Estimates, from a fitted model

# ML-estimated band gap E_g [eV]; ML-estimated highest zone-center phonon frequency [cm-1]
Cu1.53Ag0.47ZnSnS4: 1.49, 360
Cs3Bi1.49Sb0.51Br9: 2.46, 200
GdCr0.7Y0.3O3: 3.22, 710
Cs3Sb0.7Bi1.3Cl9: 2.85, 310
TiGdNaO4: 4.04, 790
Sn0.8Ge0.2S: 1.28, 310
orthorhombic Sr4NaB3O9 (space group Ama2, #40): 5.58, 1300
Fe0.7Al1.3O3: 2.61, 820
Ba8Sb5N10F: 1.45, 760
Cs0.08Rb0.92I: 5.79, 82
K0.2Rb0.8TcO4: 3.58, 940
In2Bi3Te0.05Se6.95F: 0.93, 240
CdCeCsS3: 2.67, 320
CsTbSe2: 2.93, 180
K3Ga3Sn0.28Ge6.72Se20: 2.28, 330
CeZn3.88Mg0.12P12: 0.95, 480
NaNd3GeTe7: 1.10, 220
rhombohedral BaS3As (space group R-3, #148): 2.71, 430
Zn0.95Cd0.05O: 3.07, 560
Cd0.18Hg0.82Te: 0.13, 150
In3MgKSbP3: 1.10, 340
Ca5RbB3As4O20: 5.32, 1100
Ho0.5Nd1.5Hf2O7: 5.02, 790
Fe1.35Ni0.65SiO4: 3.25, 970
Zn0.66Cd0.34S: 3.07, 340
Tm2Te3: 1.09, 160
GaLaBa3O6: 4.56, 630
Fe1.94Bi0.06O3: 2.14, 660
Pb0.8Tl0.2O (space group P63mc): 2.14, 520
Hg0.12Zn0.88Se: 1.86, 230
RbTeCl3: 2.30, 290
AlV2BiO8: 2.43, 960